Estimates, from a fitted model

Columns: ML-estimated T_m [K]; ML-estimated room-temperature thermal conductivity [W m⁻¹ K⁻¹]; ML-estimated Debye temperature [K]; ML-estimated atomic volume [Å³ per atom]
LiSCO | 639, 2.76, 330, 14.0
RbVS3 | 914, 1.03, 190, 26
Li2PtBr4 | 696, 0.95, 160, 25
TmSb2 | 1530, 12.3, 220, 26
Ge2S7 (Cmmm, orthorhombic) | 609, 3.48, 210, 25
SF | 189, 1.95, 150, 19.6
Rb3PrF6 | 1267, 1.10, 220, 21
CdTeWO6 | 1130, 1.54, 280, 14.0
RhEu | 1422, 15.2, 180, 22
Nd26In9Os8 | 1212, 0.93, 190, 28
CeMg2 | 1048, 12.1, 240, 28
K3LaCl6 (Fm-3m, cubic) | 971, 1.10, 190, 33
Sr2InSbS5 | 1187, 0.91, 250, 25
RbTe2I5 | 571, 0.52, 100, 42
Al0.95Ga0.05Br3 | 383, 1.01, 110, 34
SbAgTeSe5 | 701, 0.458, 160, 27
SrGa4Te7 | 1083, 0.68, 180, 32
Cd2P | 921, 2.37, 210, 22
Er2Mn17 | 1547, 6.3, 380, 14.1
SrCaAs3 | 1393, 1.29, 270, 26
RbLa2Br7 | 951, 0.56, 160, 33
Cs3FeCl4 | 778, 0.67, 150, 35
Lu26Ru8Al9 (P4/mbm, tetragonal) | 1391, 2.24, 230, 23
ZrSbPt | 1778, 5.0, 240, 19.4
K3Tl | 545, 12.3, 110, 52
F2 | 78.0, 2.33, 160, 15.2
Br4Hf | 685, 0.90, 120, 33
Se6Cl4O2 | 381, 1.13, 150, 26
Hg2Rb3 | 462, 2.82, 81, 50
ZnBrI | 664, 1.05, 130, 34
Gd2Rh3SSe | 1661, 5.6, 250, 18.9
Tl4CBr6 | 547, 0.325, 98, 32